Estimates for ideal, clean interfaces

I4/mcm CuAl2(211) on P6/mmm LaGa2(10-12) | ML-r²SCAN+rVV10 | work of separation: 2.29 J/m^2
orthorhombic Cr3C2 (100) covered by hexagonal Ru (0001) | ML-r²SCAN+rVV10 | work of separation: 5.36 J/m^2